Learned estimates of DFT results for real and hypothetical materials.

Crystal; Method; Remark; Result
GaN–In0.125Al0.875As0.625Sb0.375 heterointerface on Al0.9375Ga0.0625As(001); ML-HSE06 + spin-orbit coupling; this method failed a lab check; VBO (GaN relative to In0.125Al0.875As0.625Sb0.375) -1.12 eV
GaSb–AlGaSb (62.5% Al) heterointerface on GaAs0.0625Sb0.9375(001); ML-HSE06 + spin-orbit coupling; this method failed a lab check; VBO (GaSb relative to Al0.625Ga0.375Sb) 0.27 eV